A fitted model's guesses for known or invented materials (not simulated directly)

* Zn16H10O6 (space group C2): ML-r2SCAN+rVV10 cohesive energy (E_coh) 2.64 eV/atom
* Mg6IrAg5 (space group Immm): ML-DFT-r2SCAN interband ε2 at 0.75 eV 62